Neural-network predictions (not calculations):

PdY3Se8 (C2/m) by ML-r2SCAN+rVV10 -> hyperbolic window width 0.532 eV
Sr2GaBiSb (Pmmn) by ML-r2SCAN+rVV10 -> hyperbolic window width 0.881 eV
Ga4SiAg6Ir (Immm) by ML-r2SCAN -> hyperbolic window width 0.000 eV
Y-Cr-Ni-Zn compound YCrNi2Zn (Imm2) by ML-r2SCAN -> hyperbolic window width 0.000 eV
SrLiSn8Pd4F2 (R-3m) by ML-r2SCAN -> hyperbolic window width 0.000 eV
Sr3Fe3Ni12B4P8 (Cmcm) by ML-r2SCAN -> hyperbolic window width 0.000 eV
Sr2La3Si2Rh (P3m1) by ML-r2SCAN -> hyperbolic window width 0.000 eV
hafnium niobium phosphide (HfNbP) (Pnma) by ML-r2SCAN -> hyperbolic window width 0.000 eV
LaY3TaCu3Pt (P-6m2) by ML-r2SCAN -> hyperbolic window width 0.000 eV
scandium titanium nickel germanide (ScTi2Ni4Ge4) (Immm) by ML-r2SCAN -> hyperbolic window width 0.000 eV
Mg-Ag-In-Al compound Mg5AgIn2Al2 (P4/mbm) by ML-r2SCAN -> hyperbolic window width 0.000 eV
Ce-Ir-Al compound Ce3IrAl3 (Cmcm) by ML-r2SCAN -> hyperbolic window width 0.000 eV